# Learned estimates of DFT results for real and hypothetical materials (not simulated directly)

## ZnP7Ru6 [Pm-3m], (221) surface
ML-RPBE results
ΔE_C (RPBE): 3.03 eV

## Co5LaSc12 (0 1 0) [Immm, #71]
ML-r²SCAN results
adsorption energy E_ads of H at the r2SCAN level: -1.11 eV

## Tc2Mo2C3 (20-21) [P-6m2, #187]
ML-r²SCAN results
NH3 adsorption energy (r2SCAN): -1.35 eV

## Fe4Ca3Ge4 (1 1 0) [I-43m, #217]
ML-RPBE results
ΔE_H (RPBE): -0.62 eV